| Compound | Symmetry | Method | Spectral position of the reflectivity minimum [nm] |
|---|---|---|---|
| CaMg4Zn2 | Cmmm, orthorhombic | ML-r2SCAN meta-GGA | 554 |
| SrInSi | P213, cubic | ML-r2SCAN meta-GGA | 594 |
| Li2PdSb | F-43m, cubic | ML-r2SCAN meta-GGA | 555 |
| Cu4Sn2BiSb | I4/mmm, tetragonal | ML-r2SCAN meta-GGA | 550 |
| Hf4Bi3Te | P4mm, tetragonal | ML-r2SCAN+rVV10 | 480 |
| BaSrAl2Pd2 | Imm2, orthorhombic | ML-r2SCAN meta-GGA | 438 |
| Sc6Sb2As | P-62m, hexagonal | ML-r2SCAN meta-GGA | 484 |
| ZrTi3Si2Ge6 | P-3m1 | ML-r2SCAN meta-GGA | 487 |
| V9Ir | C2/m, monoclinic | ML-r2SCAN meta-GGA | 425 |
| Ho2InGe2 | P4/mbm, tetragonal | ML-r2SCAN meta-GGA | 514 |
| TmAgPb | P63mc | ML-r2SCAN meta-GGA | 459 |
| Fe3Pt4Cu | P4/mmm, tetragonal | ML-r2SCAN meta-GGA | 627 |
| NbRu2Pt | P21/c, monoclinic | ML-r2SCAN meta-GGA | 620 |
| Ca4SiPSe2 | P2/m | ML-r2SCAN+rVV10 | 478 |
| BaSr3Fe4Ge4 | P4/nmm, tetragonal | ML-r2SCAN meta-GGA | 463 |
| Sc5Si3N | P63/mcm, hexagonal | ML-r2SCAN meta-GGA | 636 |
| Hf2NiSi2 | C2/m | ML-r2SCAN meta-GGA | 488 |
| Zr2Al5Ge5Rh2 | Pna21 | ML-r2SCAN meta-GGA | 501 |
| Sc4YTeSe2 | P2/m, monoclinic | ML-r2SCAN meta-GGA | 407 |
| Mo3PtTe | Pm-3m, cubic | ML-r2SCAN meta-GGA | 532 |
| La2RhPtSn2 | Immm, orthorhombic | ML-r2SCAN meta-GGA | 519 |
| Mg2VRh6W3 | I4/mmm, tetragonal | ML-r2SCAN meta-GGA | 523 |
| P2ZrY4 | Immm, orthorhombic | ML-r2SCAN meta-GGA | 478 |
| SrAl5 | I4/mmm, tetragonal | ML-r2SCAN meta-GGA | 660 |